Ba₃O₁₂SrZr₄ (P4₂/nmc) by ML-r2SCAN → electronic permittivity by r2SCAN 4.4
(100)-oriented Bi₇O₂₄Ti₆Y surface (P1) by ML-r2SCAN+U → ionization energy 6.4 eV
InMoO₆Sr₂ (P2₁/c), Mo vacancy hopping, ion charge: 1, path: the easiest by ML-r2SCAN+U on a learned potential's paths → migration barrier 2.7 eV
NaO₅PTi (P-1) by ML-r2SCAN → hole mass 5 m_e